Machine-learning estimates.

Calculations on Rb2GeTe3O12 (R-3m) with ML-r2SCAN meta-GGA yield a non-SOC r2SCAN band gap of 1.6 eV.
With ML-r2SCAN meta-GGA, we obtain for orthorhombic As2 In1 Na3 (Ibam) a non-SOC r2SCAN band gap of 0.9 eV.
With ML-r2SCAN meta-GGA, we obtain for monoclinic Nb1 Np3 O26 Sr21 (Cc) a non-SOC r2SCAN band gap of 0.8 eV.
With ML-r2SCAN meta-GGA, we obtain for cubic Br6 Na2 Se1 (Fm-3m) a non-SOC r2SCAN band gap of 2.0 eV.
Calculations on orthorhombic Be1 Li1 O4 P1 (Pnma) with ML-r2SCAN meta-GGA yield a non-SOC r2SCAN band gap of 7.3 eV.
Calculations on monoclinic K6 O2 Te1 (C2/m) with ML-r2SCAN meta-GGA yield a non-SOC r2SCAN band gap of 1.6 eV.
Calculations on Y3Ga5S12 (P21/m) with ML-r2SCAN meta-GGA yield a non-SOC r2SCAN band gap of 2.3 eV.
Calculations on tetragonal Be1 Ga2 Te4 (I-4) with ML-r2SCAN meta-GGA yield a non-SOC r2SCAN band gap of 1.2 eV.
With ML-r2SCAN meta-GGA, we obtain for S8H6F3N5O2 (P-1) a non-SOC r2SCAN band gap of 2.9 eV.
With ML-r2SCAN meta-GGA, we obtain for triclinic As2 In1 Li1 O7 (P-1) a non-SOC r2SCAN band gap of 3.5 eV.
Calculations on Rb2LiAlP2 (Ibam) with ML-r2SCAN meta-GGA yield a non-SOC r2SCAN band gap of 2.1 eV.
With ML-r2SCAN meta-GGA, we obtain for monoclinic F1 Ge1 N1 (C2/m) a non-SOC r2SCAN band gap of 3.1 eV.
With ML-r2SCAN meta-GGA, we obtain for Be2Y2O5 (P4/mmm) a non-SOC r2SCAN band gap of 2.8 eV.
With ML-r2SCAN meta-GGA, we obtain for HgSb2Se2Br2 (C2/m) a non-SOC r2SCAN band gap of 0.7 eV.
With ML-r2SCAN meta-GGA, we obtain for TlBi2H8C3O4 (Cc) a non-SOC r2SCAN band gap of 2.9 eV.
With ML-r2SCAN meta-GGA, we obtain for K2CdGeTe4 (I-42m) a non-SOC r2SCAN band gap of 0.8 eV.
Calculations on triclinic C14H15FO3S (P-1) with ML-r2SCAN meta-GGA yield a non-SOC r2SCAN band gap of 3.7 eV.
Calculations on orthorhombic Cu1 Pt1 Sb1 Se3 (P212121) with ML-r2SCAN meta-GGA yield a non-SOC r2SCAN band gap of 0.5 eV.
Calculations on monoclinic Fr2 O5 Rb4 Zn2 (C2/m) with ML-r2SCAN meta-GGA yield a non-SOC r2SCAN band gap of 1.9 eV.
Calculations on Mg12BeS13 (R3) with ML-r2SCAN meta-GGA yield a non-SOC r2SCAN band gap of 4.1 eV.
Calculations on monoclinic H4 S2 Si6 Sn1 (P21/c) with ML-r2SCAN meta-GGA yield a non-SOC r2SCAN band gap of 1.7 eV.
Calculations on NaGa5S8 (P-42m) with ML-r2SCAN meta-GGA yield a non-SOC r2SCAN band gap of 2.2 eV.
With ML-r2SCAN meta-GGA, we obtain for orthorhombic Al1 Cl1 F2 (Amm2) a non-SOC r2SCAN band gap of 6.3 eV.
With ML-r2SCAN meta-GGA, we obtain for monoclinic Br2 Pb3 Se2 (C2/m) a non-SOC r2SCAN band gap of 1.4 eV.